Estimates for ideal, clean interfaces

With ML-estimated r2SCAN+rVV10, we obtain for a film of LiGa(111) on DyH2(111) an ideal work of separation of 1.02 J/m². Calculations on P6/mmm AlB2(10-11) on R-3m RbSmSe2(10-14) with ML-estimated r2SCAN+rVV10 (remark: this method failed a lab check: work of separation) yield an ideal work of separation of 0.74 J/m². With ML-estimated r2SCAN+rVV10, we obtain for a film of TiO2(110) (P42/mnm) on Cs2P3(111) an ideal work of separation of 0.61 J/m². With ML-estimated r2SCAN+rVV10, we obtain for a film of Sr3BiN(110) on CuCl(110) an ideal work of separation of 1.11 J/m². With ML-estimated r2SCAN+rVV10, we obtain for the B-terminated VB2(0001)/Zr(0001) interface (remark: this method has passed no lab check, and failed one on pairs that react) an ideal work of separation of 5.92 J/m². With ML-estimated r2SCAN+rVV10, we obtain for Fm-3m LaMg3(110) on F-43m CdSe(110) (remark: this method failed a lab check: work of separation) an ideal work of separation of 1.37 J/m². With ML-estimated r2SCAN+rVV10, we obtain for a film of WSi2(101) on hexagonal NbN(10-10) an ideal work of separation of 2.46 J/m². With ML-estimated r2SCAN+rVV10, we obtain for Pnma YScO3(110) on P63/mmc WS2(0001) an ideal work of separation of 0.34 J/m². Calculations on Fd-3m MgAl2O4(110) on Pnma LaLuO3(100) with ML-estimated r2SCAN+rVV10 yield an ideal work of separation of 2.72 J/m². Calculations on I4/mmm Pt2Si(112) on Pnma NiSi(001) with ML-estimated r2SCAN+rVV10 yield an ideal work of separation of 2.86 J/m². With ML-estimated r2SCAN+rVV10, we obtain for a film of Rb2Se3(110) on CaI2(0001) an ideal work of separation of 0.16 J/m². Calculations on a film of Cu(100) on MgNb2O6(110) with ML-estimated r2SCAN+rVV10 (remark: this method failed a lab check: work of separation) yield an ideal work of separation of 1.09 J/m². Calculations on a film of Y3TaO7(110) on ZrS2(0001) with ML-estimated r2SCAN+rVV10 yield an ideal work of separation of 0.7 J/m². With ML-estimated r2SCAN+rVV10, we obtain for P4/mmm CuAu(110) on F-43m InSb(110) (remark: this method failed a lab check: work of separation) an ideal work of separation of 1.35 J/m². With ML-estimated r2SCAN+rVV10, we obtain for the ZnO(10−10)/Ta(110) interface (remark: this method failed a lab check: a work of adhesion's change between two substrates) an ideal work of separation of 2.77 J/m². With ML-estimated r2SCAN+rVV10, we obtain for Pm-3n Cr3Si(110) on P6/mmm TiB2(10-11) an ideal work of separation of 4.74 J/m². Calculations on a film of PrMg(110) on HfH2(112) with ML-estimated r2SCAN+rVV10 yield an ideal work of separation of 2.02 J/m². With ML-estimated r2SCAN+rVV10, we obtain for a film of Ru5Si3(010) on CoPt(101) an ideal work of separation of 3.78 J/m². With ML-estimated r2SCAN+rVV10, we obtain for a film of MoSi2(110) on TiRe(110) an ideal work of separation of 5.2 J/m². Calculations on a film of TaRuSb(110) on SnS(100) with ML-estimated r2SCAN+rVV10 yield an ideal work of separation of 1.26 J/m². Calculations on a film of fcc Co(100) on Rh(110) with ML-estimated r2SCAN+rVV10 yield an ideal work of separation of 4.16 J/m². Calculations on a film of Ti(0001) on CaPtO3(110) with ML-estimated r2SCAN+rVV10 (remark: this method failed a lab check: work of separation) yield an ideal work of separation of 8.08 J/m². With ML-estimated r2SCAN+rVV10, we obtain for a film of Gd2BiO2(103) on NiAl(110) an ideal work of separation of 1.42 J/m². Calculations on I4/mmm Pa(101) on R-3m Y2C(0001) with ML-estimated r2SCAN+rVV10 yield an ideal work of separation of 2.28 J/m².